ML-r²SCAN gives (Sc,B)Ox-inserted amorphous SiO2/HfO2 (inserted cations: 75% Sc, 25% B) (remark: a learned potential made the glass; this method failed a lab check; the HfO2 is largely crystalline) a threshold voltage shift ΔVth of -0.127 V.
ML-r²SCAN predicts that (Tm,Sr)Ox-inserted amorphous SiO2/HfO2 (inserted cations: 75% Tm, 25% Sr) (remark: a learned potential made the glass; this method failed a lab check; the HfO2 is largely crystalline) has a threshold voltage shift ΔVth of -0.514 V.
ML-r²SCAN gives an amorphous SiO2/HfO2 gate stack with 3.6×10¹⁴ cations/cm² in its PmO_x dipole layer (remark: a learned potential made the glass; this method failed a lab check; the HfO2 is largely crystalline) a threshold voltage shift ΔVth of -0.546 V.
ML-r²SCAN predicts that (Al,Lu)Ox-inserted amorphous SiO2/HfO2 (inserted cations: 50% Al, 50% Lu) (remark: a learned potential made the glass; this method failed a lab check; the HfO2 is largely crystalline) has a threshold voltage shift ΔVth of -0.091 V.